Estimated by a model fitted to DFT

We ran ML-predicted r2SCAN+rVV10 on Cmcm TaB(001) on Fd-3m SrPd2(110) and found that its work of separation is 3.51 J/m². When the rhombohedral Ge₄As₂Te₇ (0001)/orthorhombic CaSO₄ (001) interface is calculated with ML-predicted r2SCAN+rVV10, the work of separation is 0.25 J/m². When the TiSi₂ (001) (Cmcm)/orthorhombic Ni₃B (001) interface is calculated with ML-predicted r2SCAN+rVV10, the work of separation is 4.16 J/m². When the cubic BaTe (100)/rhombohedral GaBO₃ (101̄4) interface is calculated with ML-predicted r2SCAN+rVV10, the work of separation is 0.51 J/m². We ran ML-predicted r2SCAN+rVV10 on the t-HfO₂ (001)/tetragonal ZnCN₂ (110) interface and found that its work of separation is 0.72 J/m². We ran ML-predicted r2SCAN+rVV10 on the rhombohedral CsICl₂ (101̄1)/cubic BP (110) interface and found that its work of separation is 0.89 J/m². When the orthorhombic LaScO₃ (001)/cubic BP (110) interface is calculated with ML-predicted r2SCAN+rVV10, the work of separation is 1.94 J/m². When the cubic Fe₄N (100)/tetragonal K₂HgO₂ (001) interface is calculated with ML-predicted r2SCAN+rVV10 (remark: this method failed a lab check: work of separation), the work of separation is 2.07 J/m². We ran ML-predicted r2SCAN+rVV10 on the interface between Os (0001) and HfGeO₄ (001) (remark: this method failed a lab check: a work of adhesion's change between two substrates) and found that its work of separation is 1.74 J/m². We ran ML-predicted r2SCAN+rVV10 on the cubic BaSnO₃ (100)/tetragonal AgLaOS (001) interface and found that its work of separation is 1.34 J/m². We ran ML-predicted r2SCAN+rVV10 on the cubic BaSe (100)/orthorhombic AlTaO₄ (010) interface and found that its work of separation is 1.36 J/m². When the InSe (0001) (P6₃/mmc)/tetragonal CdAs₂ (100) interface is calculated with ML-predicted r2SCAN+rVV10, the work of separation is 0.38 J/m². When the hexagonal ScTe (101̄0)/FeB-type TiB (210) interface is calculated with ML-predicted r2SCAN+rVV10, the work of separation is 1.38 J/m². When the trigonal Co₂AlSi₂ (011̄1)/rhombohedral RbLaO₂ (101̄4) interface is calculated with ML-predicted r2SCAN+rVV10 (remark: this method failed a lab check: work of separation), the work of separation is 0.51 J/m². When Cu3Au(111) on TaN-ended Ta2N(11−21) (ε-Fe2N structure) is calculated with ML-predicted r2SCAN+rVV10 (remark: this method has passed no lab check, and failed one on pairs that react), the work of separation is 3.21 J/m². When the tetragonal Ta₅Si₃ (110)/orthorhombic Si₂CN₄ (100) interface is calculated with ML-predicted r2SCAN+rVV10 (remark: this method failed a lab check: work of separation), the work of separation is 2.56 J/m².